# Approximate values from a learned model for possibly hypothetical materials

We ran ML-HSE06 hybrid DFT on Cs₂U₃HfO₁₂ (R3̄m) and found that its electronic permittivity is 3.73.
When EuTmS3O12 (Pbcn) is calculated with ML-HSE06 hybrid DFT, the electronic permittivity is 2.66.
We ran ML-r2SCAN meta-GGA on NaP₂O₃N₂H₃ (P2₁/m) and found that its electronic permittivity is 2.55.
When CaY8MgCr6O24 (P1) is calculated with ML-r2SCAN meta-GGA, the electronic permittivity by r2SCAN is 5.76.
We ran ML-r2SCAN meta-GGA on ordered K₄Mg₃Br₇.₅Cl₂.₅ (Cmm2) and found that its electronic permittivity is 2.82.
When Hf3ZrAg8Te12 (Ama2) is calculated with ML-r2SCAN meta-GGA, the electronic permittivity by r2SCAN is 7.75.
When AgLuCr₂O₈·2H₂O (P1̄) is calculated with ML-HSE06 hybrid DFT, the electronic permittivity is 3.64.
We ran ML-HSE06 hybrid DFT on SrSO₄ (Pnma) and found that its electronic permittivity is 2.59.
When BaGaGeH (P3m1) is calculated with ML-HSE06 hybrid DFT, the electronic permittivity is 14.1.
When Gd₂Zr₂O₇ (P1̄) is calculated with ML-HSE06 hybrid DFT, the electronic permittivity is 4.02.
We ran ML-r²SCANh on MgCrO₄ (C2/m) and found that its electronic permittivity is 3.23.
We ran ML-HSE06 hybrid DFT on TlMnCl₃ (P6₃/mmc) and found that its electronic permittivity is 3.58.
We ran ML-r2SCAN meta-GGA on Cu₃Mg₃(AsO₄)₄ (P2₁/c) and found that its electronic permittivity is 3.49.
When LaGaWO₆ (P3̄1c) is calculated with ML-HSE06 hybrid DFT, the electronic permittivity is 4.17.
When Tb₃WO₆(GdO₃) (P6₃) is calculated with ML-HSE06 hybrid DFT, the electronic permittivity is 4.16.
We ran ML-r2SCAN meta-GGA on Ca5TeSe4 (R-3m) and found that its electronic permittivity by r2SCAN is 5.23.